Approximate values from a learned model (not first-principles results).

formula & space group & method & remark & estimated bandgap [eV] \\
\hline
FrKRuO$_3$ & P2$_1$, #4 & ML-hybrid DFT (HSE06) & - & 2.56 \\
lithium lanthanum double tungstate & P-1, #2 & ML-hybrid DFT (HSE06) & - & 5.19 \\
Tb$_2$Pb$_2$O$_7$ & Fd-3m, #227 & ML-HSEsol & 4f levels left out & 2.46 \\
Ag3Sn3Ge2P6 & I-43m & ML-HSE06+D3 & - & 0.70 \\
CuHgFeO$_3$ & C2, #5 & ML-hybrid DFT (HSE06) & - & 2.09 \\
Y$_{11}$Re$_5$Se$_{28}$ & C2/m, #12 & ML-hybrid DFT (HSE06) & - & 0.52 \\
C11H11BrN2O2S & P-1 & ML-hybrid DFT (HSE06) & - & 3.86 \\
RbNa2Mo2IrO6 & P4mm & ML-hybrid DFT (HSE06) & - & 0.87 \\
Na$_{15}$Sr$_{10}$ReN$_7$ & P4/mmm, #123 & ML-hybrid DFT (HSE06) & - & 0.00 \\
aluminium tribromide & P6$_3$/m, #176 & ML-hybrid DFT (HSE06) & - & 5.01 \\
In4SnSb2S & I-42m & ML-hybrid DFT (HSE06) & - & 0.12 \\
SnTiO3 & Cmcm & ML-hybrid DFT (HSE06) & - & 2.21 \\
VB2O4 & Cc & ML-hybrid DFT (HSE06) & - & 3.91 \\
Ca2Ir3AuF18 & I212121 & ML-hybrid DFT (HSE06) & - & 1.42 \\
Cd$_{12}$Bi$_2$Sb$_4$Te$_9$ & P2$_1$, #4 & ML-G0W0 with spin-orbit coupling & - & 0.82 \\
Ba8Cu8O19 & P1 & ML-hybrid DFT (HSE06) & - & 1.37 \\
Y$_4$Zr$_3$O$_{12}$ & P-1, #2 & ML-DD-RSH-CAM with spin-orbit coupling & - & 7.16 \\
AgTa2NbTe2O10 & P-1 & ML-hybrid DFT (HSE06) & - & 2.36 \\
Nb$_2$ON$_2$F & Cmmm, #65 & ML-hybrid DFT (HSE06) & - & 0.00 \\
NaLiZr$_2$S$_5$ & P-31c, #163 & ML-DD-r2SCANH & - & 2.47 \\
Ba$_3$Hf$_2$Zr$_2$ZnSe$_{12}$ & Fm-3m, #225 & ML-G0W0 with spin-orbit coupling & - & 0.97 \\
ABW-type LiZnPO$_4$·H$_2$O & - & ML-hybrid DFT (HSE06) & - & 6.23 \\
Mn$_2$Te$_2$S & R-3m, #166 & ML-hybrid DFT (HSE06) & - & 0.00 \\
Cs$_6$Na$_4$Au$_5$Br$_{25}$ & Cmm2, #35 & ML-hybrid DFT (HSE06) & - & 2.09 \\